At the ML-r²SCAN shifted to the HSE06 gap level, Al2Be3N4 in C2/m shows a theoretical maximum power conversion efficiency of a 0.5 μm thick solar cell from direct absorption of 0 %.

According to ML-r²SCAN+rVV10 shifted to the HSE06 gap, C6H18N4O6 in P21/c has a theoretical maximum power conversion efficiency of a 0.5 μm thick solar cell from direct absorption of 0 %.

At the ML-r²SCAN+U shifted to the HSE06 gap level, Cr5Fe6O19Sn in R-3 shows a theoretical maximum power conversion efficiency of a 0.5 μm thick solar cell from direct absorption of 6 %.

According to ML-r²SCAN+U shifted to the HSE06 gap, CsCaCr2O8 in P-1 has a theoretical maximum power conversion efficiency of a 0.5 μm thick solar cell from direct absorption of 2 %.

At the ML-r²SCAN+U shifted to the HSE06 gap level, BaGa4InO7 in P21 shows a theoretical maximum power conversion efficiency of a 0.5 μm thick solar cell from direct absorption of 9 %.

At the ML-r²SCAN shifted to the HSE06 gap level, Rb3V10SbTe6O40 in R3 shows a theoretical maximum power conversion efficiency of a 0.5 μm thick solar cell from direct absorption of 1 %.

At the ML-r²SCAN+rVV10 shifted to the HSE06 gap level, Ga2MgSe2Te2 in P1 shows a theoretical maximum power conversion efficiency of a 0.5 μm thick solar cell from direct absorption of 10 %.

According to ML-r²SCAN shifted to the HSE06 gap, BaSnF6 in R-3 has a theoretical maximum power conversion efficiency of a 0.5 μm thick solar cell from direct absorption of 0 %.

At the ML-r²SCAN+rVV10 shifted to the HSE06 gap level, InIrSe3 in C2/m shows a theoretical maximum power conversion efficiency of a 0.5 μm thick solar cell from direct absorption of 21 %.

At the ML-r²SCAN shifted to the HSE06 gap level, octalithium stannate in Cmm2 shows a theoretical maximum power conversion efficiency of a 0.5 μm thick solar cell from direct absorption of 0 %.

According to ML-r²SCAN+U+rVV10 shifted to the HSE06 gap, F23MgNp6 in Cmcm has a theoretical maximum power conversion efficiency of a 0.5 μm thick solar cell from direct absorption of 16 %.

At the ML-r²SCAN+rVV10 shifted to the HSE06 gap level, Ge13H13NO5 in Pc shows a theoretical maximum power conversion efficiency of a 0.5 μm thick solar cell from direct absorption of 4 %.

According to ML-r²SCAN shifted to the HSE06 gap, CsGd(SeO4)2 in P-3 has a theoretical maximum power conversion efficiency of a 0.5 μm thick solar cell from direct absorption of 0 %.

At the ML-r²SCAN shifted to the HSE06 gap+SOC level, ordered LiBr3.5Cl3.5 in P-1 shows a theoretical maximum power conversion efficiency of a 0.5 μm thick solar cell from direct absorption of 13 %.

According to ML-r²SCAN+rVV10 shifted to the HSE06 gap, CsScNpS5 in Cmcm has a theoretical maximum power conversion efficiency of a 0.5 μm thick solar cell from direct absorption of 19 %.

According to ML-r²SCAN shifted to the HSE06 gap, Ca2Mg3H10 in C2/m has a theoretical maximum power conversion efficiency of a 0.5 μm thick solar cell from direct absorption of 0 %.